{"formula": "monoclinic O3PtSr", "sg": "C2/m", "xc": "ML-r2SCAN", "mean κ_lat at room temperature with no phonon–isotope scattering (r2SCAN phonon BTE) [W/m-K]": 13.4}
{"formula": "monoclinic C10H22N2O", "sg": "C2/c", "xc": "ML-r2SCAN+rVV10", "valence-band hole effective mass [m0]": 9.9}
{"formula": "triclinic CuGe8H12N6O6", "sg": "P-1", "xc": "ML-r2SCAN+rVV10", "valence-band hole effective mass [m0]": 9.6}
{"formula": "tetragonal Ca2Ga3Ir4Mg", "sg": "P-4m2", "xc": "ML-r2SCAN", "incompressibility [GPa]": 123}